According to ML-r²SCAN shifted to the HSE06 gap, AgSnF$_{6}$ (P-1) has an optical absorption edge at 1 μm⁻¹ (direct transitions only) of 3.04 eV.